Surrogate-model predictions

* cubic LaPd3(110) on a monoclinic SrBi2O4(100) substrate: ML-r2SCAN+rVV10 (remark: this method failed a lab check: work of separation) separation work 1.2 J m-2